Machine-learning estimates, not calculations

BaTiO3(110) [P4mm]/SnF4(001) [I4/mmm] stack by ML-predicted r²SCAN+rVV10 => work of separation 0.45 J m⁻²
TaN(10-10) [P-62m]/MgSiN2(010) [Pna21] stack by ML-predicted r²SCAN+rVV10 (remark: this method failed a lab check: work of separation) => work of separation 2.93 J m⁻²
Mo2C(010) [Pbcn]/NiAs(10-10) [P63/mmc] stack by ML-predicted r²SCAN+rVV10 => work of separation 2.85 J m⁻²
Cr5B3(112) [I4/mcm]/SrSn(001) [Cmcm] stack by ML-predicted r²SCAN+rVV10 => work of separation 2.21 J m⁻²
P4/mmm MnPd(110) on Pm-3m LaMg(110) by ML-predicted r²SCAN+rVV10 => work of separation 2.56 J m⁻²
RuB2(100) [Pmmn]/Ta2N(0001) [P-31m] stack by ML-predicted r²SCAN+rVV10 => work of separation 5.52 J m⁻²
NiS(10-11) [R3m]/TaB2(10-11) [P6/mmm] stack by ML-predicted r²SCAN+rVV10 => work of separation 2.12 J m⁻²
Co2MnGe(100) [Fm-3m]/La2O2S(01-11) [P-3m1] stack by ML-predicted r²SCAN+rVV10 (remark: this method failed a lab check: work of separation) => work of separation 1.65 J m⁻²
Rh(111) bonded to VSi2(11−21) (C40 structure) by ML-predicted r²SCAN+rVV10 (remark: this method has passed no lab check, and failed one on pairs that react) => work of separation 5.14 J m⁻²
GeO2(100) [P42/mnm]/Rh2S3(001) [Pbcn] stack by ML-predicted r²SCAN+rVV10 => work of separation 0.56 J m⁻²
Hf(0001) bonded to OsB2(210) (ruthenium diboride structure) by ML-predicted r²SCAN+rVV10 (remark: this method has passed no lab check, and failed one on pairs that react) => work of separation 5.01 J m⁻²
ScB12(100) [Fm-3m]/InPO4(011) [Cmcm] stack by ML-predicted r²SCAN+rVV10 (remark: this method failed a lab check: work of separation) => work of separation 1.99 J m⁻²
YCu5(10-10) [P6/mmm]/BaTe(100) [Fm-3m] stack by ML-predicted r²SCAN+rVV10 (remark: this method failed a lab check: work of separation) => work of separation 0.97 J m⁻²
La2O2S(0001) [P-3m1]/LaOS(110) [Cmce] stack by ML-predicted r²SCAN+rVV10 => work of separation 0.79 J m⁻²
BaSrTi2O6(100) [I4mm] [perovskite (110)]/Sb2Se3(100) [Pnma] stack by ML-predicted r²SCAN+rVV10 => work of separation 0.46 J m⁻²
Ta2B(001) [I4/mcm]/SrHCl(001) [P4/nmm] stack by ML-predicted r²SCAN+rVV10 (remark: this method failed a lab check: work of separation) => work of separation 0.6 J m⁻²
CuSe2(001) [Pnnm]/AlN(10-10) [P63mc] stack by ML-predicted r²SCAN+rVV10 (remark: this method failed a lab check: work of separation) => work of separation 1.46 J m⁻²
Im-3m V(110) on P63mc CdS(10-10) by ML-predicted r²SCAN+rVV10 (remark: this method failed a lab check: work of separation) => work of separation 2.15 J m⁻²
FePd(101) [P4/mmm]/Nb5N6(0001) [P63/mcm] stack by ML-predicted r²SCAN+rVV10 => work of separation 2.56 J m⁻²
ZrNi3(10-11) [P63/mmc]/Cr(110) [Im-3m] stack by ML-predicted r²SCAN+rVV10 => work of separation 4.6 J m⁻²
TaBO4(100) [I41/amd]/KZnF3(110) [Pm-3m] stack by ML-predicted r²SCAN+rVV10 => work of separation 1.81 J m⁻²
PtGe2(010) [Pnnm]/KMgH3(100) [Pm-3m] stack by ML-predicted r²SCAN+rVV10 (remark: this method failed a lab check: work of separation) => work of separation 0.89 J m⁻²
Bi2O2S(110) [Pnnm]/Au2O3(100) [Fdd2] stack by ML-predicted r²SCAN+rVV10 => work of separation 2.29 J m⁻²
Os(10-11) [P63/mmc]/Ag3PSe4(010) [Pmn21] stack by ML-predicted r²SCAN+rVV10 (remark: this method failed a lab check: work of separation) => work of separation 2.41 J m⁻²